Estimates only: a machine-learned model predicted what each named method would give, and no value below is a calculation or measurement. Some random noise has been added.

The binding energy (separated minus paired, all defects neutral) for one Ca atom in place of a host Ge atom directly beside B on the Ge sublattice in SiGe, ordered as zinc blende (the real alloy is random), according to estimated HSE06, is 0.7 eV.
The pair binding energy (energy of the isolated neutral defects minus that of the neutral pair) for a pair of adjacent defects in silicon comprising interstitial Fe and Cl at an interstitial site, according to estimated HSE06, is 0.5 eV.
When a vacant site bordered by three Se in substitutional positions in germanium with interstitial Zr attached is treated with estimated HSE06, the sequential binding energy (energy with which the preformed neutral cluster holds one further neutral interstitial) is 2.6 eV.
Here the binding energy (drop in energy from two distant neutral defects to one neutral pair) for a single S interstitial and Se on the Si sublattice side by side in SiGe (F-43m) is given by estimated HSE06 as 1.1 eV.
For the stepwise interstitial binding energy of a vacancy with one B on neighbouring lattice sites in germanium with interstitial vanadium attached (remark: all defects neutral), estimated HSE06 yields 4.60 eV.
Using estimated HSE06, we find that the pairwise binding energy for the 1NN complex of a single Be atom replacing Si with one Sc atom in an interstitial position in SiGe (remark: all defects neutral) is about 2.0 eV.
Entry for a cluster of one S and three Mg substituted next to a vacancy in Si: estimated HSE06 total binding energy (fully separated minus clustered, neutral charge states throughout) = 6.9 eV.
The short answer is that the estimated HSE06 incremental interstitial binding energy for an extra Zn atom between lattice sites trapped by a dopant-vacancy complex of composition Zn4V in Ge (remark: all defects neutral) is 3.2 eV.
Estimated HSE06 puts the pair binding energy (energy of the isolated neutral defects minus that of the neutral pair) for the first-neighbour pair formed by substitutional Ca on the Si site and the N_i defect in silicon at 2.4 eV.
We consider one H atom in place of a host Si atom paired with Ta at a site normally held by Ge at nearest-neighbour distance in SiGe, ordered as zinc blende (the real alloy is random), for which the estimated HSE06 complex binding energy (sum of the two neutral formation energies minus that of the neutral pair) is 2.9 eV.
Entry for a substitutional Sb atom and Au occupying one Si site side by side in Si: estimated HSE06 binding energy (energy released when two neutral defects form a neutral pair) = about 1.14 eV.
At the estimated HSE06 level, the binding energy (neutral pair relative to its separate neutral parts, positive if bound) for the nearest-neighbour pair of one Cu atom in an interstitial position and the Cl interstitial in germanium is 0.44 eV.
For a complex of P at a site normally held by Si and Cd substituting for Ge at nearest-neighbour separation in SiGe, ordered as zinc blende (the real alloy is random), the neutral-pair binding energy expected from estimated HSE06 is about 1.8 eV.
Result for an interstitial Au atom as a nearest neighbour of Cu on the Si sublattice in SiGe, estimated HSE06 level, pair binding energy (neutral charge states, negative if unbound): 1.6 eV.
The entry for a complex of one vacancy and one Ge and one As on adjoining lattice sites in silicon records the estimated HSE06 total binding energy (neutral cluster relative to all its separate neutral parts, positive if bound) as 1.7 eV.
The estimated HSE06 functional places the binding energy (drop in energy from two distant neutral defects to one neutral pair) for one vanadium atom in place of a host Si atom next to a single Ga atom replacing Ge in SiGe, ordered as zinc blende (the real alloy is random) at 1.3 eV.
